Surrogate-model predictions

compound & functional & remark & W$_{sep}$ [J m⁻²] \\
\hline
P-3m1 SiTe2(10-10) on P63/mmc V2AlC(0001) & ML-predicted r2SCAN+rVV10 & - & 3.2 \\
Zr(0001) bonded to corundum-structured Ga$_2$O$_3$(11$\bar{2}$0) & ML-predicted r2SCAN+rVV10 & this method failed a lab check: a work of adhesion's change between two substrates & 4 \\
cubic LaNi$_2$(100) grown on cubic RbF(100) & ML-predicted r2SCAN+rVV10 & this method failed a lab check: work of separation & 0.6 \\
Y(0001) on Pd2Si(10−11) (Fe2P structure) & ML-predicted r2SCAN+rVV10 & this method has passed no lab check, and failed one on pairs that react & 3.3 \\
tetragonal CaHI(001) grown on tetragonal InGaAs$_2$(001) [zincblende (100)] & ML-predicted r2SCAN+rVV10 & - & 0.3 \\
tetragonal Zr$_5$Te$_4$(100) grown on tetragonal ZrSiS(001) & ML-predicted r2SCAN+rVV10 & - & 0.4 \\
cubic K(111) grown on rhombohedral HgIn(01$\bar{1}$2) & ML-predicted r2SCAN+rVV10 & - & 0.9 \\
GaSe(0001) [P6$_3$/mmc] grown on orthorhombic Ag$_2$GeS$_3$(010) & ML-predicted r2SCAN+rVV10 & - & 0.3 \\